# ML estimates for known or invented materials

We ran ML-HSE06 on a substitutional Cr impurity at the Cd site in Cd1 Te1 (F-43m, cubic) (remark: further charges may be stable) and found that its charge-state transition level (0/1-) under the CBM is 0.3 eV. We ran ML-r2SCAN on Ca1 O8 Th1 V2 (Cm, monoclinic) and found that its Debye temperature from the mean phonon frequency is 715 K. When B6 Cr2 Ni21 (Fm-3m, cubic) is calculated with ML-r2SCAN, the E_coh is 5.1 eV atom⁻¹. We ran ML-r2SCAN on Au2 Ga1 Y2 (Pbam, orthorhombic) and found that its interband imaginary permittivity ε″ at 1.25 eV is 30. When Ba14 Se31 Zr8 (P-1, triclinic) is calculated with ML-r²SCAN+rVV10 shifted to the HSE06 gap, the photovoltaic efficiency limit of a 0.5 μm film from direct optical transitions is 23 %. When SrMgMo4S2O2 (C2/m) is calculated with ML-r2SCAN, the reflectivity for light of wavelength 450 nm is 43 %. We ran ML-r2SCAN on ZrBe4C3 (R-3m) and found that its V/N is 8.4 Å³ per atom. We ran ML-r²SCAN+rVV10 on Bi2 C13 Li3 Mg5 (P4/mmm, tetragonal) and found that its longitudinal sound velocity vL is 6.1 km/s. We ran ML-r²SCAN+rVV10 on Pb(111) on YTaO4(010) (M′-fergusonite structure) (remark: this method failed a lab check) and found that its angle of contact is 103 °. We ran ML-r2SCAN on Ba1 Gd2 O5 Pt1 (P4/mbm, tetragonal) (at 300 K) and found that its percentage contribution of tunneling to thermal conductivity is 14. When O25 P1 Sb9 (C2, monoclinic) is calculated with ML-r2SCAN, the θ_Debye is 518 K. When Ge6 Se3 Te10 Zn6 (Pmmm, orthorhombic) is calculated with ML-r²SCAN+rVV10, the predicted volume deformation potential of the minimum direct band gap is 1.1 eV. We ran ML-r2SCAN on Ga1 Hf2 Pt2 Rh1 Sb2 Te1 (I-42d, tetragonal) (at 300 K) and found that its frequency ω at which the normalized cumulative κL reaches 50% is 42 cm^-1. When C12H9BrFN3O3 (Cc, monoclinic) is calculated with ML-r²SCAN + spin-orbit coupling, the conduction-band spin splitting Δc is 0 meV. When the junction between ZnO and AlGaN (Al fraction 0.125) grown on GaN(0001) is calculated with ML-HSE06 + spin-orbit coupling, the predicted energy gap of Al0.125Ga0.875N is 3.2 eV. We ran ML-r²SCAN shifted to the HSE06 gap on Ba2Ti2PbF14 (Fm-3m) and found that its absorption threshold for vertical transitions at α = 1 μm⁻¹ is 6.0 eV.